Output of a DFT surrogate

76.5ZrO$_{2}$-23.5Al$_{2}$O$_{3}$ glass (mol%) / ML-r2SCAN (remark: a learned potential made the glass) / DC dielectric constant: 18.2
Ba$_{2}$BeN$_{2}$ (Ibam) / ML-r2SCAN+rVV10 / valence-band hole effective mass: 0.89 m₀